Learned estimates of DFT results for materials that may not exist

ML-r2SCAN+rVV10 run on MgSb2Te2 in P-3m1 finished: predicted band gap = 0.00 eV
ML-DFT (r2SCAN) run on Zn in I41/amd, dilute Sb solute finished: heat of solution from its element = 0.92 eV
ML-HSE06 + SOC run on InGaAs (In content 50%)–AlGaAs (Al content 75%) heterointerface on a (001) In0.375Al0.625As substrate (remark: this method failed a lab check) finished: electron barrier from the first layer into the second = 0.66 eV
ML-r2SCAN+rVV10 run on InCu3P2 in P4/mmm finished: formation energy = 0.00 eV per atom
ML-r2SCAN with HSE06's shift run on a-B0.78Al0.22O1.19N0.21 (remark: a learned potential made the glass; this method failed a lab check) finished: predicted Tauc gap = 6.00 eV
ML-DFT (r2SCAN) run on largely disordered Ti3Sc on amorphous Al2O3 with 2 O/nm² between them (remark: a learned potential made the glass; this method failed a lab check) finished: effective work function = 3.45 eV
ML-hybrid DFT (HSE06) run on CsTaN2 in I-42d, Cs-site Ge (Ge_{Cs}) (remark: further charges may be stable) finished: transition level above valence band (+1/0) = 1.95 eV
ML-r2SCAN with HSE06 band edges run on interface between SrGe and H-terminated diamond (110) (remark: this method failed a lab check) finished: electron barrier = 3.39 eV